# Estimates from a network trained on simulations for real and hypothetical materials (not first-principles results)

[ML-HSE06 + SOC] In0.5625Al0.25Ga0.1875As/In0.75Al0.25As on InP(001) (remark: this method failed a lab check): electron barrier from the first layer into the second = -0.04 eV
[ML-HSE06 + SOC] In0.4375Ga0.5625P/Hg0.25Zn0.625Mg0.125S0.5Se0.5 on GaAs(110) (remark: this method failed a lab check): electron barrier from the first layer into the second = -0.52 eV
[ML-HSE06 + SOC] In0.0625Ga0.9375As0.5Sb0.5/In0.1875Al0.1875Ga0.625As interface, strained to GaAs (001) (remark: this method failed a lab check): electron barrier from the first layer into the second = -0.15 eV
[ML-HSE06 + SOC] AlAs/In0.5625Al0.4375P on GaAs(110) (remark: this method failed a lab check): electron barrier from the first layer into the second = 0.03 eV
[ML-HSE06 + SOC] AlxGa1−xAs (x = 0.4375)/MgS1−xSex (x = 0.75) interface, strained to InP (001) (remark: this method failed a lab check): electron barrier from the first layer into the second = 0.25 eV
[ML-HSE06 + SOC] In0.4375Ga0.5625As0.4375Sb0.5625/HgxCd1−xSe (x = 0.1875) interface, strained to In0.4375Al0.5625As0.4375P0.5625 (110) (remark: this method failed a lab check): electron barrier from the first layer into the second = -0.50 eV
[ML-HSE06 + SOC] InP/In0.3125Al0.6875As0.625P0.375 interface, strained to GaSb (001) (remark: this method failed a lab check): electron barrier from the first layer into the second = 0.40 eV
[ML-HSE06 + SOC] InxGa1−xN (x = 0.0625)/In0.0625Al0.6875Ga0.25N interface, strained to GaN (10−10) (remark: this method failed a lab check): electron barrier from the first layer into the second = 0.65 eV
[ML-HSE06 + SOC] InxGa1−xAs (x = 0.1875)/GaAs1−xPx (x = 0.5) interface, strained to InP (001) (remark: this method failed a lab check): electron barrier from the first layer into the second = 0.38 eV
[ML-HSE06 + SOC] AlAs0.875P0.125/Al0.6875Ga0.3125As0.6875Sb0.3125 on ZnS0.25Te0.75(110) (remark: this method failed a lab check): electron barrier from the first layer into the second = 0.33 eV
[ML-HSE06 + SOC] AlAs1−xPx (x = 0.6875)/AlxGa1−xP (x = 0.1875) interface, strained to GaAs (001) (remark: this method failed a lab check): electron barrier from the first layer into the second = 0.19 eV
[ML-HSE06 + SOC] InxGa1−xAs (x = 0.875)/InxAl1−xP (x = 0.3125) interface, strained to GaAs (001) (remark: this method failed a lab check): electron barrier from the first layer into the second = 0.62 eV
[ML-HSE06 + SOC] Al0.5Ga0.5N/In0.1875Al0.3125Ga0.5N on GaN(0001) (remark: this method failed a lab check): electron barrier from the first layer into the second = -0.76 eV
[ML-HSE06 + SOC] GaAs0.375P0.625/Ga on GaAs0.875P0.125(001) (remark: this method failed a lab check): electron barrier from the first layer into the second = -0.19 eV
[ML-HSE06 + SOC] GaAs0.875Sb0.125/Al0.625Ga0.375As on GaAs(001) (remark: this method failed a lab check): electron barrier from the first layer into the second = 0.33 eV
[ML-HSE06 + SOC] Ge/InP on InP(001) (remark: this method failed a lab check): electron barrier from the first layer into the second = 0.20 eV
[ML-HSE06 + SOC] GaSb/In0.0625Al0.9375As on InP(001) (remark: this method failed a lab check): electron barrier from the first layer into the second = -0.25 eV
[ML-HSE06 + SOC] In0.8125Al0.1875As0.8125Sb0.1875/GaAs1−xSbx (x = 0.875) interface, strained to InAs (110) (remark: this method failed a lab check): electron barrier from the first layer into the second = 0.47 eV
[ML-HSE06 + SOC] CdS0.5625Te0.4375/InP on Al0.3125Ga0.6875As0.75Sb0.25(001) (remark: this method failed a lab check): electron barrier from the first layer into the second = 0.09 eV
[ML-HSE06 + SOC] In0.125Al0.0625Ga0.8125As/MgS interface, strained to GaAs (001) (remark: this method failed a lab check): electron barrier from the first layer into the second = 0.61 eV
[ML-HSE06 + SOC] Si0.53125Ge0.375Sn0.09375/AlxGa1−xP (x = 0.8125) interface, strained to GaAs (001) (remark: this method failed a lab check): electron barrier from the first layer into the second = -0.19 eV
[ML-HSE06 + SOC] InxAl1−xAs (x = 0.4375)/CdS interface, strained to AlSb (001) (remark: this method failed a lab check): electron barrier from the first layer into the second = -0.34 eV
[ML-HSE06 + SOC] Si0.25Ge0.75/Si0.1875Ge0.8125 on Si(110) (remark: this method failed a lab check): electron barrier from the first layer into the second = 0.00 eV
[ML-HSE06 + SOC] ZnSe1−xTex (x = 0.3125)/Si1−xGex (x = 0.25) interface, strained to Ge (110) (remark: this method failed a lab check): electron barrier from the first layer into the second = -0.40 eV
[ML-HSE06 + SOC] Si0.09375Ge0.90625/Si0.34375Ge0.65625 on GaAs(001) (remark: this method failed a lab check): electron barrier from the first layer into the second = -0.14 eV
[ML-HSE06 + SOC] InP/Al0.6875Ga0.3125As0.8125Sb0.1875 on InP(110) (remark: this method failed a lab check): electron barrier from the first layer into the second = 0.51 eV
[ML-HSE06 + SOC] ZnxCd1−xS (x = 0.3125)/AlxGa1−xAs (x = 0.0625) interface, strained to GaAs (001) (remark: this method failed a lab check): electron barrier from the first layer into the second = 0.43 eV
[ML-HSE06 + SOC] AlAs/AlxGa1−xAs (x = 0.125) interface, strained to Ge (110) (remark: this method failed a lab check): electron barrier from the first layer into the second = 0.00 eV
[ML-HSE06 + SOC] Al0.625Ga0.375As0.875P0.125/ZnS0.625Se0.1875Te0.1875 interface, strained to GaAs (110) (remark: this method failed a lab check): electron barrier from the first layer into the second = -0.29 eV
[ML-HSE06 + SOC] InAs1−xPx (x = 0.125)/Al0.625Ga0.375As0.375Sb0.625 interface, strained to ZnSe (001) (remark: this method failed a lab check): electron barrier from the first layer into the second = 0.76 eV
[ML-HSE06 + SOC] InP/CdS1−xSex (x = 0.5625) interface, strained to InP (001) (remark: this method failed a lab check): electron barrier from the first layer into the second = -0.28 eV
[ML-HSE06 + SOC] GaAs1−xPx (x = 0.4375)/InxAl1−xAs (x = 0.9375) interface, strained to GaAs (110) (remark: this method failed a lab check): electron barrier from the first layer into the second = -0.61 eV